Rough figures, taken from calculations and perturbed at random

At the approximate DFT-HSE06 level, C on O's site next to a vacancy of O in monoclinic ZrO2 (space group P21/c) shows a (0/1−) level relative to the valence band maximum of 4.78 eV.
According to approximate DFT-HSE06, a N atom occupying an O lattice site neighboring a F atom occupying an O lattice site (NO–FO) in zircon-type HfSiO₄ (remark: F_O–N_O(+5) may not be converged; the host may rearrange around F_O–N_O(+5)) has a (5+/3+) level relative to the valence band maximum of 0.33 eV.
At the approximate DFT-HSE06 level, substitutional Bi (BiSi) in Si-I shows a (1+/0) level relative to the valence band maximum of 0.48 eV.
According to approximate DFT-HSE06, a H interstitial defect neighboring a Sn atom occupying an In lattice site (Hᵢ–Sn_In) in InGaZnO₄ (space group #10) (an ordered alloy) (remark: at or just beyond a band edge in HSE06) has a (2+/0) level relative to the valence band maximum of 3.48 eV.
According to approximate DFT-HSE06, a vacancy on the Hf sublattice neighboring a F atom occupying an O lattice site (VHf–FO) in HfO₂ (space group #29) (remark: F_O–v_Hf(+1) can rearrange into a lower defect; the host may rearrange around F_O–v_Hf(+1); the host may rearrange around F_O–v_Hf(0); F_O–v_Hf can rearrange into a lower defect) has a (1+/0) level relative to the valence band maximum of 1.14 eV.
At the approximate DFT-HSE06 level, an O interstitial defect neighboring a Cl atom occupying a C lattice site (Oᵢ–Cl_C) in 4H-SiC (space group #186) shows a (3+/1+) level relative to the valence band maximum of 0.23 eV.
According to approximate DFT-HSE06, a vacancy on the La sublattice neighboring a Ge atom occupying a La lattice site (VLa–GeLa) in A-type La₂O₃ (remark: the host may rearrange around Ge_La–v_La(+1); the host may rearrange around Ge_La–v_La(0); Ge_La–v_La can rearrange into a lower defect) has a (1+/0) level relative to the valence band maximum of 0.94 eV.
According to approximate DFT-HSE06, a H interstitial defect neighboring a H interstitial defect (Hᵢ–Hᵢ) in 3C-GaP (remark: at or just beyond a band edge in HSE06) has a (2+/0) level relative to the valence band maximum of 0.13 eV.